According to ML-DFT (r2SCAN), a crystalline V3InN4 gate on a-ZrO2 (remark: a learned potential made the glass; this method failed a lab check) has a WF_eff of 3.87 eV.

According to ML-DFT (r2SCAN), NiTi on amorphous HfSiO4 with 7 O/nm² between them (remark: a learned potential made the glass; this method failed a lab check) has a WF_eff of 4.28 eV.

According to ML-DFT (r2SCAN), Fe3Al on amorphous HfO2 with 2 O/nm² between them (remark: a learned potential made the glass; this method failed a lab check) has a WF_eff of 4.12 eV.

At the ML-DFT (r2SCAN) level, a Sn3Nb gate on a-HfO2 (remark: a learned potential made the glass; this method failed a lab check) shows a WF_eff of 4.24 eV.

According to ML-DFT (r2SCAN), Ru3Sn on amorphous ZrO2 (remark: a learned potential made the glass; this method failed a lab check) has a WF_eff of 4.38 eV.

At the ML-DFT (r2SCAN) level, a crystalline Ti3Nb gate on a-HfSiO4 (remark: a learned potential made the glass; this method failed a lab check) shows a WF_eff of 3.97 eV.

According to ML-DFT (r2SCAN), a PbW gate on a-HfO2 (remark: a learned potential made the glass; this method failed a lab check) has a WF_eff of 4.18 eV.

At the ML-DFT (r2SCAN) level, BiY on amorphous HfO2 with 7 O/nm² between them (remark: a learned potential made the glass; this method failed a lab check) shows a WF_eff of 3.82 eV.

According to ML-DFT (r2SCAN), crystalline Hf3NbN4 on amorphous ZrO2 with 4.5 O/nm² between them (remark: a learned potential made the glass; this method failed a lab check) has a WF_eff of 4.04 eV.

At the ML-DFT (r2SCAN) level, a crystalline Nb3Al gate on a-ZrO2, with 2 O/nm² at the interface (remark: a learned potential made the glass; this method failed a lab check) shows a WF_eff of 3.73 eV.

At the ML-DFT (r2SCAN) level, a largely disordered ScPb gate on a-Al2O3 (remark: a learned potential made the glass; this method failed a lab check) shows a WF_eff of 3.46 eV.

At the ML-DFT (r2SCAN) level, Cd3Pd on amorphous ZrO2 with 7 O/nm² between them (remark: a learned potential made the glass; this method failed a lab check) shows a WF_eff of 5.26 eV.